Approximate values from a learned model for materials that may not exist (not first-principles results).

Crystal	Space group	Theory	Remark	Result
NiAuSn₈	#21	ML-r²SCAN	-	estimated Eg 0.0 eV
N dissolved in Cu at 800 K	-	ML-r²SCAN	-	ΔG_seg at grain boundaries -0.6 eV
cubic PrCd (100)/rhombohedral PtCoO₂ (0001) interface, lattice match 4	-	ML-r2SCAN+rVV10	this method failed a lab check	interfacial work of separation 5.6 J/m^2
Ir₂Zn₃Sn₅	#15	ML-r²SCAN	-	estimated Eg 0.0 eV